Estimates, from a fitted model

For each compound: ML-estimated band gap [eV]; ML-estimated static dielectric constant ε(0); ML-estimated atomic volume [Å³]; ML-estimated shear modulus [GPa]; ML-estimated bulk modulus [gigapascals]
Li6MnTe4 2.51, 9.6, 24, 16, 29
Ho2Ir1.6Ge0.4O7 0.71, 15.3, 11.9, 66, 190
Li2Gd2Sb2Se9 1.10, 22.7, 25, 18, 42
Y3Cd4C2I3O10 3.34, 13.0, 17.2, 25, 65
ZnZrN2 2.52, 35.2, 12.4, 90, 170
Sn0.5In0.5O2 3.37, 13.7, 11.9, 80, 200
SrHgSiSe4 2.59, 13.6, 27, 18, 38
CsAuCl4 2.43, 5.1, 31, 4.9, 12
Rb2Sn(AuS2)2 2.80, 9.8, 28, 8, 17
InO6Sb0.97Bi0.03Sr2 3.82, 16.0, 13.3, 72, 150
Bi0.92Sb0.08MnVO5 1.83, 15.3, 13.9, 32, 55
La1.37In0.63S3 1.98, 21.5, 24, 32, 74
Hg(ScSe2)2 1.01, 19.5, 25, 21, 69
NaMgP 1.88, 12.6, 21, 26, 42
Tl4Mn0.6Cd0.4I6 2.57, 15.9, 38, 7.7, 17
Cu2Pb0.8Sr0.2O2 2.11, 17.4, 15.2, 22, 53